Surrogate-model predictions for materials that may not exist:

ML-r2SCAN+rVV10 run on amorphous Hf75Y25 oxynitride with 46% N (remark: a learned potential made the glass) finished: elastic modulus = 146 GPa
ML-r²SCAN run on HfFe electrode on amorphous Al2O3 (remark: a learned potential made the glass; this method failed a lab check) finished: Φm,eff = 3.7 eV
ML-r2SCAN+rVV10 with HSE06 band edges run on P-4m2 CdZnTe2(100) [zincblende (110)] on Fd-3m Si(110), fit 2 finished: VBM of CdZnTe2 relative to Si = -0.5 eV
ML-r²SCAN run on orthorhombic Mg8Pd2Pt (space group No. 71) finished: bulk modulus B0 = 69 GPa
ML-r²SCAN run on amorphous Si0.53Al0.26Hf0.21O0.75N0.75 (remark: a learned potential made the glass) finished: low-frequency dielectric constant = 10
ML-r2SCAN+U run on rhombohedral FeAl(PO4)2 (space group No. 146) finished: electron effective mass = 46 m_e
ML-r²SCAN run on amorphous Si3Se74Ge23 (remark: a learned potential made the glass) finished: low-frequency dielectric constant = 8
ML-r²SCAN run on tetragonal ScMn2Al4 (space group No. 139) finished: plasma energy = 2.9 eV
ML-r2SCAN with HSE06 band edges run on triclinic ZnTaO3F (space group No. 2), Cl dopant on an O site, defect formation energy minimized over growth conditions (remark: further charges may be stable) finished: formation energy (EF = Eg/2) = 0.4 eV
ML-r2SCAN+rVV10 run on amorphous Sn59In27Al14 oxide (remark: a learned potential made the glass) finished: elastic modulus = 127 GPa
ML-HSE run on monoclinic La2Zr2O7 (space group No. 11), Cu dopant on an O site (remark: further charges may be stable) finished: trap level Et − Ev (+1/0) = 3.8 eV
ML-r2SCAN+rVV10 run on amorphous GeO2-BaO-ZnO (molar ratio 74:14:12) (remark: a learned potential made the glass) finished: gravimetric density = 4.5 g/cm3
ML-r²SCAN run on orthorhombic Nb8In6Ga2C3N (space group No. 36), C_Nb + Nb_C antisite pair, charge: 0 finished: E_f (close antisite pair) = 6.3 eV
an ML model of a learned potential run on amorphous Ge44S37Si19 finished: specific mass = 3.2 g/cm3
ML-r²SCAN run on (112)-oriented monoclinic Ni2YPO6 surface (space group No. 14) finished: specific surface energy = 1.2 J/m²
ML-r²SCAN run on monoclinic Sc4CoP (space group No. 11) finished: plasma energy = 1.5 eV
ML-r2SCANh run on orthorhombic Cs2ZnSiTe2Se2 (space group No. 42) (remark: without LO-TO splitting) finished: highest phonon wavenumber at q = 0 (without LO–TO splitting) = 398 cm^-1
ML-r2SCAN+rVV10 with HSE06 band edges run on hexagonal YGa2(0001) contact on fluorite CaF2(111) (remark: this method failed a lab check) finished: Schottky barrier height for electrons = 1.6 eV
ML-r2SCAN+rVV10 run on monoclinic Y3Mn2Se3Br9 (space group No. 7) (remark: without LO-TO splitting) finished: highest phonon wavenumber at q = 0 (without LO–TO splitting) = 280 cm^-1
an ML model of the study of a defect (r2SCAN+rVV10, against HSE06's band edges, with one trapped carrier's self-interaction removed) run on trigonal ordered InTe0.5S0.5 (space group No. 156), Na dopant on a S site (remark: further charges may be stable) finished: defect formation energy E_f (EF at midgap, most favorable chemical potentials) = 1.2 eV
ML-r2SCAN with HSE06's shift run on amorphous Te36S27Si22Ge15 (remark: a learned potential made the glass; this method failed a lab check) finished: predicted Tauc gap = 1.1 eV
ML-r2SCAN+rVV10 run on amorphous Mg54Zr46 oxide (remark: a learned potential made the glass) finished: elastic modulus = 134 GPa
ML-r²SCAN run on (11-1)-oriented monoclinic PdPt6Cu5 surface (space group No. 10) finished: specific surface energy = 1.7 J/m²
ML-r2SCAN on a learned potential's paths run on monoclinic ZnSe2O5 (space group No. 15), vacancy-mediated Zn self-diffusion, ion charge: 2, path: the easiest finished: barrier height for migration = 1.2 eV
ML-r²SCAN run on CaIr (space group P63/mmc) finished: formation energy per atom = -0.4 eV atom⁻¹
ML-r²SCAN run on amorphous S35Te31Ge28Co6 (remark: a learned potential made the glass) finished: low-frequency dielectric constant = 14
ML-r2SCAN with HSE06's shift run on amorphous TeO2-Ta2O5-TiO2-SiO2 (molar ratio 62.7:18.3:11.8:7.1) (remark: a learned potential made the glass; this method failed a lab check) finished: predicted Tauc gap = 3.8 eV
ML-HSE run on orthorhombic CaTiN2 (space group No. 61), N self-interstitial (remark: further charges may be stable) finished: acceptor ionization energy (0/−1) = 1.6 eV
ML-r²SCAN run on (012)-oriented orthorhombic TbScS3 surface (space group No. 62) finished: specific surface energy = 0.8 J/m²
an ML model of a dielectric-dependent hybrid + SOC run on β-AlIn0.25Ga0.75O3/β-Al0.5In0.5GaO3 on β-Al1.25In0.25Ga0.5O3(001) (remark: this method failed a lab check) finished: CBM of β-Al0.5In0.5GaO3 relative to β-AlIn0.25Ga0.75O3 = -0.6 eV
ML-r2SCAN+rVV10 run on amorphous Al2O3-Nb2O5 (molar ratio 76:24) (remark: a learned potential made the glass) finished: gravimetric density = 3.7 g/cm3
ML-r2SCAN+rVV10 run on orthorhombic Sc2UGeMoRu (space group No. 62) finished: predicted band gap Eg = 0.0 eV